These calculated values have been blurred a little, so none is exact.

The predicted charge-state transition level (+/0) referenced to the VBM for the S–Sn complex (S_N–Sn_Ga) in hexagonal GaN (remark: at or just beyond a band edge in HSE06), using approximate DFT-HSE06, is about 3.50 eV.
In the approximate r²SCAN+rVV10 description of a CuAu (101)/Si-terminated Ti3SiC2 (0001) (312 MAX structure) stack, the ideal work of separation (W_sep) is 2.9 J m⁻².
For a TiAl (101)/Sr-terminated SrHfO3 (010) (orthorhombic perovskite structure) stack, the approximate r²SCAN+rVV10 with HSE06 band edges ΦBn is 1.03 eV.
The upper limit on E_mig for 3D diffusion obtained with approximate DFT-r2SCAN for migration of the Au interstitial in SnO2 (P42/mnm, no. 136, rutile, singly positive) is about 1.16 eV.
In this work, the Em (3D) for Cr migration by the vacancy mechanism in Al (Fm-3m, fcc, on Al's site, paired with a vacancy of Al) (remark: The lowest form has the vacancy as far from the guest as the definition allows, so they may repel, and be kept together only by the definition) at the approximate DFT-r2SCAN level is 1.10 eV.
With approximate HSE06+SOC (Ansatz), the dopant segregation energy referenced to the bulk for the Se-for-Si substitution at plane 2, site 1 (4-fold coordinated by Si) in a-Co0.50Si0.50-on-Si contact sample 2 is about -1.7 eV.
For W migration by the interstitial mechanism in HfO2 (Pca21, polar orthorhombic, charge +6), the upper limit on E_mig for 3D diffusion expected from approximate DFT-r2SCAN is 2.8 eV.
The value we adopt for the approximate r²SCAN+rVV10 with HSE06 band edges CBO (RbDyO2 − BaTiO3) of R-3m RbDyO2(10-11) on P4mm BaTiO3(110) (remark: 4f levels left out) is about 1.6 eV.
Checked the approximate DFT-r2SCAN Qd for In migration by the vacancy mechanism in Au (Fm-3m, fcc, on Au's site, paired with a vacancy of Au) and got 0.2 eV.
The approximate PBE0 result for the binding energy for (Nb_Hf–O_i) (q = +2) from Nb_Hf (q = +1) + O_i (q = +1) (energy cost of separating the pair) of the Nb–O complex (Nb_Hf–O_i) in m-HfO2 is about -0.1 eV.
In the approximate DFT-r2SCAN description of LuTa on amorphous SiO2 (remark: a learned potential made the glass), the work of separation with slabs frozen at the interface geometry is 3.02 J m⁻².
The approximate r²SCAN (VASP, relaxed) number for the dopant segregation energy referenced to the bulk of Ga for Si in plane 1 (site 2, with 1 Ti, 1 Ge and 3 Si as neighbours) at a contact of amorphous Ti0.50(Si,Ge)0.50 on Si0.5Ge0.5, wide sample 9 is about -0.6 eV.
Based on approximate DFT-r2SCAN, the energy on the Ga site in the third GaN atomic layer relative to the main interface site for Mg substituting for Al or Ga at the Al0.25Ga0.75N/GaN(0001) interface (2D concentration of 2.85×10¹⁴ atoms per cm²) is estimated at about 0.01 eV.
This section concerns P4/nmm ZrSiSe(001) on Pnma Bi2S3(100) (remark: this method failed a lab check: a barrier's change between two metals on one substrate), whose ΦBn in approximate r²SCAN+rVV10 with HSE06 band edges is about 0.1 eV.
With the approximate PBE0 functional, the binding energy for (C_O–Ti_Hf) (q = +4) from C_O (q = +4) + Ti_Hf (q = 0) (energy cost of separating the pair) for C on O's site next to Ti on Hf's site in HfO2 (Pca21) (remark: the host may rearrange around C_O–Ti_Hf(+4); the host may rearrange around C_O(+4)) works out to 1.61 eV.
The approximate DFT-HSE06 result for the binding energy for neutral defects (energy cost of separating the pair) of Be on B's site next to Be on B's site in BN (F-43m) (remark: a level of Be_B–Be_B(0) may be missing) is 0.8 eV.
For migration of the N interstitial in HfSiO4 (I41/amd, no. 141, zircon-type, triply negative), we find the approximate DFT-HSE06 Em along [0 1 0] to be 1.80 eV.
